Machine-learning estimates, not calculations

{"formula": "LaScO₃(100)/HgCdTe₂(100) [zincblende (110)] junction", "xc": "ML-r2SCAN+rVV10", "work of separation [J/m²]": 0.49}